Compound & Space group & Theory & Density of states at the Fermi level [per eV per atom] \\
\hline
Ba2Ni5Ga4 & C2/m & ML-r²SCAN & 0.54 \\
NiScTaTi & F-43m & ML-r²SCAN & 0.9 \\
NiMn3V2 & P6_3/mmc & ML-r²SCAN & 0.8 \\
Bi9Nb2Mn15Sr & Pmmm & ML-r²SCAN & 0.50 \\
Zn2CuBa & R-3m & ML-r²SCAN & 0.56 \\
Ca4Pt3Sn & R-3m & ML-r²SCAN & 0.39 \\
AuMg2Sb2 & C2/m & ML-r2SCAN+rVV10 & 0.23 \\
AuRh5Zr8 & I-4 & ML-r²SCAN & 0.8 \\
Ru5MnY2B2 & P4/mbm & ML-r²SCAN & 0.68 \\
Y4MgTa5VGa & P-6m2 & ML-r²SCAN & 0.9 \\
InAgSrSi2 & Imm2 & ML-r²SCAN & 0.21 \\
Zr5MnAsIr2Pd & Cc & ML-r²SCAN & 0.60 \\